# Output of a DFT surrogate for materials that may not exist (not calculations)

ML-DFT-r2SCAN gives a-SiO2/(Mg,Tl)Ox/a-HfO2 (Mg:Tl = 75:25 in the interlayer) (remark: a learned potential made the glass; this method failed a lab check; the HfO2 is largely crystalline) a threshold shift of -0.61 V.

ML-DFT-r2SCAN predicts that amorphous SiO2/HfO2 with an oxide layer of 50% Ce and 50% Te (remark: a learned potential made the glass; this method failed a lab check; the HfO2 is largely crystalline) has a threshold shift of -0.63 V.

ML-DFT-r2SCAN predicts that a-SiO2/(Nb,W)Ox/a-HfO2 (Nb:W = 50:50 in the interlayer) (remark: a learned potential made the glass; this method failed a lab check; the HfO2 is largely crystalline) has a threshold shift of -0.22 V.

ML-DFT-r2SCAN predicts that amorphous SiO2/HfO2 with an oxide layer of Ac, at 3.6×10¹⁴ cations/cm² (remark: a learned potential made the glass; this method failed a lab check; the HfO2 is largely crystalline) has a threshold shift of -0.60 V.

ML-DFT-r2SCAN gives a-SiO2/(Ti,Ra)Ox/a-HfO2 (Ti:Ra = 75:25 in the interlayer) (remark: a learned potential made the glass; this method failed a lab check; the HfO2 is largely crystalline) a threshold shift of -0.48 V.

ML-DFT-r2SCAN predicts that amorphous SiO2/HfO2 with an oxide layer of 75% In and 25% Ce (remark: a learned potential made the glass; this method failed a lab check; the HfO2 is largely crystalline) has a threshold shift of -0.24 V.

ML-DFT-r2SCAN gives a-SiO2/(Y,Dy)Ox/a-HfO2 (Y:Dy = 75:25 in the interlayer) (remark: a learned potential made the glass; this method failed a lab check; the HfO2 is largely crystalline) a threshold shift of -0.39 V.

ML-DFT-r2SCAN gives a-SiO2/(Ba,In)Ox/a-HfO2 (Ba:In = 75:25 in the interlayer) (remark: a learned potential made the glass; this method failed a lab check; the HfO2 is largely crystalline) a threshold shift of -1.15 V.

ML-DFT-r2SCAN predicts that a-SiO2/(Ag,C)Ox/a-HfO2 (Ag:C = 75:25 in the interlayer) (remark: a learned potential made the glass; this method failed a lab check; the HfO2 is largely crystalline) has a threshold shift of -0.92 V.

ML-DFT-r2SCAN gives a-SiO2/(Mg,Zr)Ox/a-HfO2 (Mg:Zr = 75:25 in the interlayer) (remark: a learned potential made the glass; this method failed a lab check; the HfO2 is largely crystalline) a threshold shift of -0.28 V.

ML-DFT-r2SCAN gives a-SiO2/(Na,V)Ox/a-HfO2 (Na:V = 50:50 in the interlayer) (remark: a learned potential made the glass; this method failed a lab check; the HfO2 is largely crystalline) a threshold shift of -1.10 V.

ML-DFT-r2SCAN predicts that amorphous SiO2/HfO2 with an oxide layer of 50% Ga and 50% Nb (remark: a learned potential made the glass; this method failed a lab check; the HfO2 is largely crystalline) has a threshold shift of 0.00 V.